Approximate values from a learned model for materials that may not exist.

| formula | symmetry | system | method | remark | result |
|---|---|---|---|---|---|
| tetragonal Ba2Sr24La3Ge | P-4 | - | ML-r2SCAN+rVV10 | - | plasma frequency 1.1 eV |
| amorphous Hf-Y-Ga-O-N (cation ratio Hf:Y:Ga = 53:33:14, N/(N+O) = 0.13) | - | - | ML-r2SCAN with HSE06's shift | a learned potential made the glass; this method failed a lab check | estimated Tauc gap 4.2 eV |
| amorphous Si0.68Ta0.22Sc0.1Ox | - | - | ML-DFT-HSE06 | a learned potential made the glass | estimated gap with tail states 5.2 eV |
| Fm-3m K2PdCl6(111) on I41/a BaAu2O4(110) | - | - | ML-r2SCAN+rVV10 | this method failed a lab check | work of separation 0.8 J/m² |
| CrP2–AlGaN2(0001) interface | - | - | ML-DFT-r2SCAN | - | interface energy 1.7 J/m² |
| hexagonal BeMo3O7 | P63 | - | ML-DFT-r2SCAN | - | estimated band gap 0.9 eV |
| trigonal Ca2ZnSb12Te21 | P-3m1 | temperature: 300 K | ML-r2SCAN+rVV10 | - | isotopically pure lattice thermal conductivity 0.9 W/(m K) |
| LaInO3/BiLuO3 interface, pseudomorphic on KNbO3(001) | - | - | an ML model of a dielectric-dependent hybrid + SOC | this method failed a lab check | hole barrier from the first layer into the second -0.9 eV |
| orthorhombic Mg7InW14I3O44 | P21212 | temperature: 300 K | ML-r2SCAN+U | - | isotopically pure lattice thermal conductivity 2.6 W/(m K) |
| trigonal HgP2 | P3m1 | P-site C | ML-DFT-HSE06 | further charges may be stable | transition level above valence band (+1/0) 0.1 eV |
| trigonal Ba3Ga3TaGe2O14 | P321 | - | ML-r2SCAN+rVV10 | - | estimated band gap 4.1 eV |
| monoclinic HfO2 | P21/c | Hf-site Mo | ML-r2SCAN with HSE06 band edges | further charges may be stable | transition level above valence band (+1/0) 2.7 eV |